formula & space group & case & method & remark & result \\
\hline
AgCu2PS4 & Pmn2_1, no. 31 & As substituting for S (As_S), in the growth regime where the defect forms most readily & ML-r²SCAN with HSE06 band edges & further charges may be stable & formation energy ΔEf with the Fermi level at the center of the bandgap 0.86 eV \\
Cd4BeS5 & I-4 & Na on Cd's site, in the growth that favours it most & ML-r²SCAN with HSE06 band edges & further charges may be stable & formation energy ΔEf with the Fermi level at the center of the bandgap 0.48 eV \\
Sr9Cu2Ni4O14 & C2/m, no. 12 & vacant Sr site (Va_Sr), in the growth regime where the defect forms most readily & ML-r²SCAN with HSE06 band edges & further charges may be stable & formation energy ΔEf with the Fermi level at the center of the bandgap 1.27 eV \\
Mg7Zn2Cd8Se14S3 & P21 & Mg vacancy, in the growth that favours it most & ML-r²SCAN with HSE06 band edges & further charges may be stable & formation energy ΔEf with the Fermi level at the center of the bandgap 1.77 eV \\
In$_{31}$S$_{32}$TcTe$_{16}$ & P1, No. 1 & sulfur on the technetium site, at the chemical potential limit most favorable to the defect & ML-r²SCAN+rVV10 with HSE06 band edges & further charges may be stable & formation energy ΔEf with the Fermi level at the center of the bandgap 1.68 eV \\
Na2Te & Fm-3m, no. 225 & F substituting for Te (F_Te), in the growth regime where the defect forms most readily & ML-r²SCAN with HSE06 band edges & further charges may be stable & formation energy ΔEf with the Fermi level at the center of the bandgap 0.76 eV \\
spinel MgSc2S4 & - & Cl substituting for S (Cl_S), in the growth regime where the defect forms most readily & ML-r²SCAN with HSE06 band edges & further charges may be stable & formation energy ΔEf with the Fermi level at the center of the bandgap -0.38 eV \\
Dy4Si2O7S3 & I41/amd & O vacancy, in the growth that favours it most & ML-r²SCAN with HSE06 band edges & further charges may be stable & formation energy ΔEf with the Fermi level at the center of the bandgap 1.28 eV \\
BaSi7N10 & Pc, no. 7 & Ag interstitial (Ag_i), in the growth regime where the defect forms most readily & ML-r²SCAN with HSE06 band edges & further charges may be stable & formation energy ΔEf with the Fermi level at the center of the bandgap 4.26 eV \\
YSc2In3Se6 & C2/m & Sc vacancy, in the growth that favours it most & ML-r²SCAN+rVV10 with HSE06 band edges & further charges may be stable & formation energy ΔEf with the Fermi level at the center of the bandgap -0.51 eV \\
AgGaP2S6 & Fdd2, no. 43 & vacant P site (Va_P), in the growth regime where the defect forms most readily & ML-r²SCAN with HSE06 band edges & further charges may be stable & formation energy ΔEf with the Fermi level at the center of the bandgap 2.08 eV \\
ordered Bi2Se1.5S1.5 & Pmc2_1, no. 26 & Sn substituting for Bi (Sn_Bi), in the growth regime where the defect forms most readily & ML-r²SCAN+rVV10 with HSE06 band edges & further charges may be stable & formation energy ΔEf with the Fermi level at the center of the bandgap 0.50 eV \\
C15H14O4S & P-1, no. 2 & Cl substituting for O (Cl_O), in the growth regime where the defect forms most readily & ML-r²SCAN with HSE06 band edges & further charges may be stable & formation energy ΔEf with the Fermi level at the center of the bandgap 1.48 eV \\
CsK2Ho(VO4)2 & P-3m1, no. 164 & vacant K site (Va_K), in the growth regime where the defect forms most readily & ML-r²SCAN with HSE06 band edges & further charges may be stable & formation energy ΔEf with the Fermi level at the center of the bandgap 0.51 eV \\
Sr2MgSi2O7 & P21/c & P on Si's site & an ML model of the study of a defect (r²SCAN+rVV10, against HSE06's band edges) & further charges may be stable & defect formation energy for a midgap Fermi level, minimized over the allowed atomic chemical potentials -0.09 eV \\
Sb2OSe2 & Amm2, no. 38 & vacant O site (Va_O), in the growth regime where the defect forms most readily & ML-r²SCAN+rVV10 with HSE06 band edges & further charges may be stable & formation energy ΔEf with the Fermi level at the center of the bandgap 0.57 eV \\
Sr2P2S6 & P2_1/c, no. 14 & H interstitial (H_i), in the growth regime where the defect forms most readily & ML-r²SCAN with HSE06 band edges & further charges may be stable & formation energy ΔEf with the Fermi level at the center of the bandgap 1.79 eV \\
CdGeP2 & I-42d & Ge on P's site, in the growth that favours it most & ML-r²SCAN with HSE06 band edges & further charges may be stable & formation energy ΔEf with the Fermi level at the center of the bandgap 0.86 eV \\
CaZn3O4 & Cm & N on O's site, in the growth that favours it most & ML-r²SCAN with HSE06 band edges & further charges may be stable & formation energy ΔEf with the Fermi level at the center of the bandgap 2.12 eV \\
C17H11LaO11 & P-1, no. 2 & O self-interstitial (O_i), in the growth regime where the defect forms most readily & ML-r²SCAN with HSE06 band edges & further charges may be stable & formation energy ΔEf with the Fermi level at the center of the bandgap 1.58 eV \\
Nd$_2$As$_4$O$_9$ & P$\bar{1}$, No. 2 & As-on-Nd antisite defect, optimal growth conditions for forming the defect & ML-r²SCAN with HSE06 band edges & further charges may be stable & formation energy ΔEf with the Fermi level at the center of the bandgap 1.09 eV \\
Mg2GeSiN4 & Pmn21 & interstitial H & an ML model of the study of a defect (r²SCAN, against HSE06's band edges) & further charges may be stable & defect formation energy for a midgap Fermi level, minimized over the allowed atomic chemical potentials 1.33 eV \\
In2Se3 & Cc & Zr on In's site, in the growth that favours it most & ML-r²SCAN+rVV10 with HSE06 band edges & further charges may be stable & formation energy ΔEf with the Fermi level at the center of the bandgap 1.02 eV \\
SbSe2 & C2/m, no. 12 & N substituting for Se (N_Se), in the growth regime where the defect forms most readily & ML-r²SCAN+rVV10 with HSE06 band edges & further charges may be stable & formation energy ΔEf with the Fermi level at the center of the bandgap 2.91 eV \\